{"formula": "β-In₀.₂₅Ga₁.₇₅O₃/β-AlGaO₃ interface on a (−201) β-Al₁.₂₅In₀.₂₅Ga₀.₅O₃ substrate", "xc": "an ML model of a dielectric-dependent hybrid+SOC", "remark": "this method failed a lab check", "ΔE_c (β-AlGaO₃ relative to β-In₀.₂₅Ga₁.₇₅O₃) [eV]": 0.93}
{"formula": "SrHfO₃/SrHf₀.₇₅Sn₀.₂₅O₃ interface on a (001) K₀.₅Na₀.₅NbO₃ substrate", "xc": "an ML model of a dielectric-dependent hybrid+SOC", "remark": "this method failed a lab check", "ΔE_c (SrHf₀.₇₅Sn₀.₂₅O₃ relative to SrHfO₃) [eV]": 0.31}
{"formula": "β-Al₀.₅Ga₁.₅O₃/β-Al₀.₇₅In₀.₂₅GaO₃ interface on a (010) β-AlGaO₃ substrate", "xc": "an ML model of a dielectric-dependent hybrid+SOC", "remark": "this method failed a lab check", "ΔE_c (β-Al₀.₇₅In₀.₂₅GaO₃ relative to β-Al₀.₅Ga₁.₅O₃) [eV]": -0.02}
{"formula": "β-Al₁.₂₅Ga₀.₇₅O₃/β-Al₀.₅In₀.₂₅Ga₁.₂₅O₃ interface on a (010) β-Ga₂O₃ substrate", "xc": "an ML model of a dielectric-dependent hybrid+SOC", "remark": "this method failed a lab check", "ΔE_c (β-Al₀.₅In₀.₂₅Ga₁.₂₅O₃ relative to β-Al₁.₂₅Ga₀.₇₅O₃) [eV]": -1.06}
{"formula": "Ba₀.₅Ca₀.₅TiO₃/PbHf₀.₂₅Ti₀.₇₅O₃ interface on a (001) SrTiO₃ substrate", "xc": "an ML model of a dielectric-dependent hybrid+SOC", "remark": "this method failed a lab check", "ΔE_c (PbHf₀.₂₅Ti₀.₇₅O₃ relative to Ba₀.₅Ca₀.₅TiO₃) [eV]": -0.03}
{"formula": "PbHfO₃/K₀.₅Na₀.₅SbO₃ interface on a (001) SrTiO₃ substrate", "xc": "an ML model of a dielectric-dependent hybrid+SOC", "remark": "this method failed a lab check", "ΔE_c (K₀.₅Na₀.₅SbO₃ relative to PbHfO₃) [eV]": -2.23}
{"formula": "KTaO₃/Ba₀.₅Ca₀.₅HfO₃ interface on a (001) Y₀.₅Bi₀.₅Sc₀.₅Lu₀.₅O₃ substrate", "xc": "an ML model of a dielectric-dependent hybrid+SOC", "remark": "this method failed a lab check", "ΔE_c (Ba₀.₅Ca₀.₅HfO₃ relative to KTaO₃) [eV]": 2.02}
{"formula": "β-Al₀.₂₅In₀.₂₅Ga₁.₅O₃/β-Al₁.₅Ga₀.₅O₃ interface on a (001) β-AlIn₀.₂₅Ga₀.₇₅O₃ substrate", "xc": "an ML model of a dielectric-dependent hybrid+SOC", "remark": "this method failed a lab check", "ΔE_c (β-Al₁.₅Ga₀.₅O₃ relative to β-Al₀.₂₅In₀.₂₅Ga₁.₅O₃) [eV]": 1.30}
{"formula": "PbZrO3/Ba0.5Sr0.5Hf0.25Ti0.75O3 on KNb0.5Sb0.5O3(001)", "xc": "an ML model of a dielectric-dependent hybrid+SOC", "remark": "this method failed a lab check", "ΔE_c (Ba₀.₅Sr₀.₅Hf₀.₂₅Ti₀.₇₅O₃ relative to PbZrO₃) [eV]": -0.52}
{"formula": "β-In₀.₅Ga₁.₅O₃/β-Ga₂O₃ interface on a (−201) β-Al₁.₂₅In₀.₂₅Ga₀.₅O₃ substrate", "xc": "an ML model of a dielectric-dependent hybrid+SOC", "remark": "this method failed a lab check", "ΔE_c (β-Ga₂O₃ relative to β-In₀.₅Ga₁.₅O₃) [eV]": 0.21}
{"formula": "PbZrO3/BaHf0.75Sn0.25O3 on PbTiO3(001)", "xc": "an ML model of a dielectric-dependent hybrid+SOC", "remark": "this method failed a lab check", "ΔE_c (BaHf₀.₇₅Sn₀.₂₅O₃ relative to PbZrO₃) [eV]": 1.76}
{"formula": "PbHf₀.₇₅Ge₀.₂₅O₃/KTa₀.₂₅Nb₀.₇₅O₃ interface on a (001) K₀.₅Ag₀.₅TaO₃ substrate", "xc": "an ML model of a dielectric-dependent hybrid+SOC", "remark": "this method failed a lab check", "ΔE_c (KTa₀.₂₅Nb₀.₇₅O₃ relative to PbHf₀.₇₅Ge₀.₂₅O₃) [eV]": -0.92}
{"formula": "β-In0.5Ga1.5O3/β-Al1.25Ga0.75O3 on β-Al0.25In0.5Ga1.25O3(−201)", "xc": "an ML model of a dielectric-dependent hybrid+SOC", "remark": "this method failed a lab check", "ΔE_c (β-Al₁.₂₅Ga₀.₇₅O₃ relative to β-In₀.₅Ga₁.₅O₃) [eV]": 0.97}
{"formula": "Ba₀.₅Pb₀.₅Hf₀.₂₅Ti₀.₇₅O₃/CaZrO₃ interface on a (001) BiYO₃ substrate", "xc": "an ML model of a dielectric-dependent hybrid+SOC", "remark": "this method failed a lab check", "ΔE_c (CaZrO₃ relative to Ba₀.₅Pb₀.₅Hf₀.₂₅Ti₀.₇₅O₃) [eV]": 2.20}
{"formula": "LaAl₀.₇₅Lu₀.₂₅O₃/La₀.₅Bi₀.₅InO₃ interface on a (001) NdGaO₃ substrate", "xc": "an ML model of a dielectric-dependent hybrid+SOC", "remark": "this method failed a lab check", "ΔE_c (La₀.₅Bi₀.₅InO₃ relative to LaAl₀.₇₅Lu₀.₂₅O₃) [eV]": -1.42}
{"formula": "BiSc₀.₅In₀.₅O₃/SrSnO₃ interface on a (001) SrHf₀.₇₅Ti₀.₂₅O₃ substrate", "xc": "an ML model of a dielectric-dependent hybrid+SOC", "remark": "this method failed a lab check", "ΔE_c (SrSnO₃ relative to BiSc₀.₅In₀.₅O₃) [eV]": -0.68}
{"formula": "Ca₀.₅Pb₀.₅Zr₀.₅Hf₀.₅O₃/SrSnO₃ interface on a (001) Sr₀.₅Pb₀.₅SnO₃ substrate", "xc": "an ML model of a dielectric-dependent hybrid+SOC", "remark": "this method failed a lab check", "ΔE_c (SrSnO₃ relative to Ca₀.₅Pb₀.₅Zr₀.₅Hf₀.₅O₃) [eV]": -1.87}
{"formula": "β-Al₀.₅In₀.₂₅Ga₁.₂₅O₃/β-Al₀.₇₅In₀.₂₅GaO₃ interface on a (010) β-Al₀.₂₅In₀.₂₅Ga₁.₅O₃ substrate", "xc": "an ML model of a dielectric-dependent hybrid+SOC", "remark": "this method failed a lab check", "ΔE_c (β-Al₀.₇₅In₀.₂₅GaO₃ relative to β-Al₀.₅In₀.₂₅Ga₁.₂₅O₃) [eV]": 0.28}
{"formula": "β-Al₁.₅In₀.₂₅Ga₀.₂₅O₃/β-AlIn₀.₂₅Ga₀.₇₅O₃ interface on a (001) β-Ga₂O₃ substrate", "xc": "an ML model of a dielectric-dependent hybrid+SOC", "remark": "this method failed a lab check", "ΔE_c (β-AlIn₀.₂₅Ga₀.₇₅O₃ relative to β-Al₁.₅In₀.₂₅Ga₀.₂₅O₃) [eV]": -0.33}
{"formula": "β-AlIn₀.₅Ga₀.₅O₃/β-Al₀.₇₅In₀.₅Ga₀.₇₅O₃ interface on a (−201) β-Al₁.₂₅In₀.₅Ga₀.₂₅O₃ substrate", "xc": "an ML model of a dielectric-dependent hybrid+SOC", "remark": "this method failed a lab check", "ΔE_c (β-Al₀.₇₅In₀.₅Ga₀.₇₅O₃ relative to β-AlIn₀.₅Ga₀.₅O₃) [eV]": -0.09}
{"formula": "BiAl₀.₇₅Lu₀.₂₅O₃/KNbO₃ interface on a (001) KTa₀.₇₅Sb₀.₂₅O₃ substrate", "xc": "an ML model of a dielectric-dependent hybrid+SOC", "remark": "this method failed a lab check", "ΔE_c (KNbO₃ relative to BiAl₀.₇₅Lu₀.₂₅O₃) [eV]": -0.56}
{"formula": "CaTiO3/Ba0.5Sr0.5Hf0.25Ti0.75O3 on BaSnO3(001)", "xc": "an ML model of a dielectric-dependent hybrid+SOC", "remark": "this method failed a lab check", "ΔE_c (Ba₀.₅Sr₀.₅Hf₀.₂₅Ti₀.₇₅O₃ relative to CaTiO₃) [eV]": -0.10}
{"formula": "AgSbO₃/PbTiO₃ interface on a (001) SrTiO₃ substrate", "xc": "an ML model of a dielectric-dependent hybrid+SOC", "remark": "this method failed a lab check", "ΔE_c (PbTiO₃ relative to AgSbO₃) [eV]": 1.96}
{"formula": "β-Al0.75In0.25GaO3/β-AlGaO3 on β-Al0.5In0.25Ga1.25O3(−201)", "xc": "an ML model of a dielectric-dependent hybrid+SOC", "remark": "this method failed a lab check", "ΔE_c (β-AlGaO₃ relative to β-Al₀.₇₅In₀.₂₅GaO₃) [eV]": 0.26}